Zn16GeSi7O32 in Cm by ML-r²SCAN → electron effective mass 0.40 m₀
BaAgSbO3 in P31c by ML-r2SCAN+rVV10 → electron effective mass 0.81 m₀
La(BF4)3 in P6_3/m by ML-r²SCAN → electron effective mass 48 m₀
KPuO(AsO4) in C2/c by ML-r²SCAN → electron effective mass 4.2 m₀
Cs4YNp3S8 in R-3m by ML-r2SCAN+rVV10 → electron effective mass 0.43 m₀
V3Ag3TeSe2O15 in P2_12_12_1 by ML-r²SCAN → electron effective mass 9.4 m₀
Na12HfIrO10 in I4mm by ML-r²SCAN → electron effective mass 18.5 m₀
KNaPdF5 in C2/c by ML-r²SCAN → electron effective mass 3.0 m₀
KRb3Mn4Cu4S8 in C2/m by ML-r2SCAN+rVV10 → electron effective mass 1.69 m₀
Ge7H12ClNO3Bi in P-1 by ML-r2SCAN+rVV10 → electron effective mass 1.07 m₀
HfMg6ScTi3C5N17 in Pc by ML-r2SCAN+rVV10 → electron effective mass 1.95 m₀
TlIn2FeO6 in R-3 by ML-r²SCAN → electron effective mass 0.269 m₀
Sc3SbO7 in P-1 by ML-r²SCAN → electron effective mass 1.64 m₀
Rb2YbI4 in I4/mmm by ML-r2SCAN+rVV10 → electron effective mass 0.43 m₀
Si14F10N2AuS in Pc by ML-r2SCAN+rVV10 → electron effective mass 0.74 m₀
Ba4Li2AlBiSe2 in P6_3/mmc by ML-r2SCAN+rVV10 → electron effective mass 0.48 m₀
KPO2F9 in Aea2 by ML-r2SCAN+rVV10 → electron effective mass 22.0 m₀
Gd2Ti4O11 in C2/c by ML-r²SCAN → electron effective mass 8.0 m₀
FrPbCrI6 in P312 by ML-r2SCAN+rVV10 → electron effective mass 7.3 m₀
ZnSnSiO5 in Pcca by ML-r2SCAN+rVV10 → electron effective mass 0.36 m₀
Ba2Hf2Ge3O12 in P21 by ML-r²SCAN → electron effective mass 0.49 m₀
Cd2GaAsSe5 in Cmc2_1 by ML-r2SCAN+rVV10 → electron effective mass 0.260 m₀
Rb14Fe17O32 in R32 by ML-r2SCAN+U → electron effective mass 8.7 m₀
Li2BO2F in C2/m by ML-r2SCAN+U → electron effective mass 0.67 m₀